Estimates, from a fitted model

Columns: ML-estimated nanoindentation hardness [GPa]; ML-estimated bulk modulus B [GPa]
Sb4Se9: 0.8 27
CrCo5I4: 2.3 36
Ca3Ga2P4 (C2/c, No. 15): 5.5 60
SmW2Ga2: 7.0 140
Ti2Al0.4Sn0.6N: 3.0 170
YbZn2Bi2: 1.7 46
Al2Fe: 6.7 130
Mn4Fe4Si9: 11 180
TiCo2B4: 20 260
WSi (Fm-3m, No. 225): 12 260
Cs4MnF6: 1.1 29
Er2PdO4: 9 160
NdRe3: 6.8 180
ErRb9Te6: 0.54 15
CeV2 (Fd-3m, No. 227): 2.6 76
Ba0.92Sr0.08Ga2: 2.9 40
PtCu5: 3.6 170
CuSb0.9As0.1S2: 2.4 48
NaDyP2S6: 2.2 35
KCe3Sb23: 1.6 43
ZnCu3: 2.8 130
NbOP: 12 220
K7PS6: 0.9 20
Cr6Te3As6Ir13: 6.9 180
Nd0.05Zr1.95Sb: 5.9 100
Tl4SiC4 (P63mc, No. 186): 2.9 54
Ni11Si8: 9 180
Ce0.04La0.96F3 (Fm-3m, No. 225): 3.2 90
SrCuGe2: 3.5 65
Cd3CuS4: 1.5 61
Y0.05Er0.95 (P63/mmc, No. 194): 0.57 45
K5Si3: 1.3 17